Surrogate-model predictions

| crystal | space group | system | theory | migration barrier [eV] |
|---|---|---|---|---|
| cubic silicon carbide | F-43m, No. 216 | As(i) diffusion, 3C, -1 charge state | ML-estimated r2SCAN meta-GGA | 1.89 |
| ZrO2 | P42/nmc | Co migration by the interstitial mechanism, tetragonal, charge +1 | ML-predicted r2SCAN meta-GGA | 1.99 |
| TiO2 | I41/amd | Sb migration by the interstitial mechanism, anatase, charge -1 | ML-predicted HSE06 hybrid DFT | 1.02 |
| trigonal silicon dioxide | P3221, No. 154 | interstitial vanadium diffusion, α-quartz, +1 charge state | ML-predicted r2SCAN meta-GGA | 0.76 |
| monoclinic gallium(III) oxide | C2/m, No. 12 | vacancy-assisted diffusion of substitutional Te on O sites, β-phase, +2 charge state | ML-HSE06 hybrid DFT | 2.8 |
| cubic calcium fluoride | Fm-3m, No. 225 | S(i) diffusion, fluorite-type, neutral | ML-HSE06 hybrid DFT | 0.69 |
| cubic carbon | Fd-3m, No. 227 | vacancy-assisted diffusion of substitutional Ti on C sites, diamond-cubic, -1 charge state | ML-estimated r2SCAN meta-GGA | 8.27 |
| Ge | Fd-3m | Pd migration by the interstitial mechanism, diamond-cubic, charge +2 | ML-estimated r2SCAN meta-GGA | 0.42 |
| trigonal germania | P3121, No. 152 | Mn(i) diffusion, α-quartz, +3 charge state | surrogate r2SCAN meta-GGA | 0.39 |
| hexagonal beryllia | P63mc, No. 186 | Zr(i) diffusion, wurtzite, +4 charge state | surrogate HSE06 hybrid DFT | 2.75 |
| GaSb | F-43m | P migration by the interstitial mechanism, zinc-blende, charge +1 | ML-predicted HSE06 hybrid DFT | 0.58 |
| cubic zinc sulphide | F-43m, No. 216 | Ti(i) diffusion, zinc-blende, +1 charge state | estimated HSE06 hybrid DFT | 1.34 |